{"compound": "orthorhombic GeN6Sr7", "space_group": "Pbcn, #60", "system": "Sb-for-Ge substitution (SbGe)", "method": "ML-HSE06", "remark": "further charges may be stable", "ε(0/+) − Ev [eV]": 2.21}
{"compound": "amorphous Si77B23 at 2.336 g/cm³", "method": "ML-r2SCAN+rVV10", "remark": "a learned potential made the glass", "energy of formation [eV/atom]": 0.32}
{"compound": "Ga–Zn–Zr–O glass (25.1 at.% Ga, 14.9 at.% Zn, 2.5 at.% Zr and 57.5 at.% O)", "method": "ML-r2SCAN", "remark": "a learned potential made the glass", "dielectric constant κ (static)": 12.6}
{"compound": "Cu3VSe4 (110) contacted by ThN (111)", "method": "ML-r2SCAN+rVV10 with HSE06 band edges", "remark": "this method failed a lab check", "Schottky barrier to the conduction band [eV]": 0.55}
{"compound": "LaNaOTe", "space_group": "P4/nmm", "method": "ML-HSE06", "predicted bandgap [eV]": 3.03}
{"compound": "cubic CoGaPtRu2Sc2V", "space_group": "F-43m, #216", "method": "ML-r2SCAN", "plasma frequency [eV]": 2.49}
{"compound": "rhombohedral MgRh4Tm3", "space_group": "R-3m, #166", "system": "(01-15) surface", "method": "ML-r2SCAN", "γ_surf [J m⁻²]": 1.72}
{"compound": "Si0.48Ta0.39Y0.13OxNy glass (N/(N+O) = 0.24)", "method": "an ML model of a learned potential", "mass density [g/cc]": 5.08}
{"compound": "Lu0.55Hf0.45OxNy glass (N/(N+O) = 0.12)", "method": "ML-r2SCAN+rVV10", "remark": "a learned potential made the glass", "mass density [g/cc]": 9.50}
{"compound": "Ba3Sn13", "space_group": "R-3", "method": "ML-PBEsol+SOC", "resistivity ρ at 300 K [μΩ·cm]": 105}
{"compound": "tetragonal CdFe2S4", "space_group": "I-4, #82", "system": "S on the Cd site (SCd)", "method": "ML-r2SCAN+rVV10 with HSE06 band edges", "remark": "further charges may be stable", "ε(0/+) − Ev [eV]": 0.68}
{"compound": "trigonal Bi2Ge2Se3Te2", "space_group": "P-3m1, #164", "system": "Ge monovacancy (VGe)", "method": "ML-DD-RSH-CAM", "remark": "further charges may be stable", "ε(-/0) − Ev [eV]": 0.01}
{"compound": "interface between PtV and amorphous HfO2", "method": "ML-r2SCAN", "remark": "a learned potential made the glass; this method failed a lab check", "eWF [eV]": 4.22}
{"compound": "monoclinic Nb2Te3", "space_group": "C2/m, #12", "system": "(20-1) surface", "method": "ML-rev-vdW-DF2", "WF [eV]": 4.86}
{"compound": "Ni2In/ZnO (10-10) contact", "method": "ML-r2SCAN with HSE06 band edges", "remark": "this method failed a lab check", "Schottky barrier to the conduction band [eV]": 0.07}
{"compound": "Mo5Pd2Rh3", "space_group": "P4/mmm", "system": "(210) surface", "method": "ML-r2SCAN", "r2SCAN-calculated fluorine adsorption energy ΔE_F [eV]": -1.59}
{"compound": "trigonal CuLa7Pd4Ru2Sn", "space_group": "P-3m1, #164", "method": "ML-PBEsol", "bulk elastic modulus [GPa]": 77}
{"compound": "monoclinic H18Mn2Sn4W3", "space_group": "P2/m, #10", "method": "ML-r2SCAN", "shear modulus [GPa]": 15.7}
{"compound": "trigonal HfO6TaW", "space_group": "P-31c, #163", "method": "ML-HSE06", "clamped-ion dielectric permittivity ε(∞)": 5.39}
{"compound": "La5Pb3I", "space_group": "P63/mcm", "method": "ML-r2SCAN", "predicted bandgap [eV]": 0.00}
{"compound": "Sr2ZnNi6Sn6Rh4", "space_group": "Fm-3m", "method": "ML-r2SCAN", "predicted bandgap [eV]": 0.00}
{"compound": "Si0.09375Ge0.90625/AlAs on Zn0.5625Cd0.4375Se(001)", "method": "ML-HSE06+SOC", "remark": "this method failed a lab check", "conduction-band edge of the second layer above that of the first layer [eV]": 0.22}
{"compound": "interface between crystalline WTiC2 and amorphous HfO2, with 2 O/nm² at the interface", "method": "ML-r2SCAN", "remark": "a learned potential made the glass", "unrelaxed work of adhesion [J m⁻²]": 3.10}
{"compound": "Al0.52Y0.37Si0.06Ta0.05O1.58 glass", "method": "ML-r2SCAN", "remark": "a learned potential made the glass", "ΔEf [eV/atom]": -3.37}
{"compound": "tetragonal PSiZr", "space_group": "P4/nmm, #129", "system": "(102) surface", "method": "ML-r2SCAN+rVV10", "γ_surf [J m⁻²]": 1.63}
{"compound": "C10H6Cd2Pt4CrN4O4", "space_group": "C2/c", "method": "ML-HSE06", "predicted bandgap [eV]": 1.57}
{"compound": "orthorhombic Ca3Mn2Sb3Ti2", "space_group": "Cmmm, #65", "method": "ML-r2SCAN", "predicted bandgap [eV]": 0.00}
{"compound": "hexagonal Ge3Sr7", "space_group": "P63mc, #186", "method": "ML-r2SCAN", "remark": "without LO-TO splitting", "top zone-centre optical mode [cm⁻¹]": 155}
{"compound": "In0.0625Ga0.9375N/GaN interface (substrate: GaN(0001))", "method": "ML-HSE06+SOC", "remark": "this method failed a lab check", "conduction-band edge of the second layer above that of the first layer [eV]": 0.17}
{"compound": "tetragonal CdGeTe4Tl2", "space_group": "I-42m, #121", "method": "ML-r2SCAN", "clamped-ion dielectric permittivity ε(∞)": 11.7}
{"compound": "K (110)/AlF3 (10−10) (rhombohedral trifluoride structure)", "method": "ML-r2SCAN+rVV10 with HSE06 band edges", "Schottky barrier to the conduction band [eV]": 1.66}
{"compound": "triclinic O4Y2", "space_group": "P-1, #2", "method": "ML-r2SCAN+rVV10", "hole effective mass [mₑ]": 3.10}